Estimates, from a fitted model

ML-estimated dielectric constant ε_∞:
Fe2Ca3Br2O5 | 4.40
Pt3N4 (space group P63/m) | 14.2
Hf3H3I3N4 | 5.5
Na0.94Ag0.06Br | 2.58
I3N (space group #62) | 7.1
Cd2Si0.9Ge0.1 | 16.6
Ag2Fe12Ba2O22 | 5.4
AgCoMgSe3 | 8.6